Crystal  Symmetry  Method  Result
rhombohedral Mg<sub>6</sub>Rh<sub>7</sub>  R-3m  ML-DFT (r2SCAN)  imaginary permittivity ε″ at 633 nm 20.9
orthorhombic Yb<sub>2</sub>Pd<sub>3</sub>Ti<sub>5</sub>  Ibam  ML-DFT (r2SCAN)  density of states at the Fermi level with spin-orbit coupling 1.39 per eV per atom
tetragonal CaPd<sub>2</sub>Fe<sub>2</sub>  I4/mmm  ML-DFT (r2SCAN)  average sound velocity 2.49 km/s
monoclinic NaSeH  P2<sub>1</sub>/m  ML-r2SCAN+rVV10 shifted to the HSE06 gap  photon energy hν at the 1 per micron onset of direct absorption 3.53 eV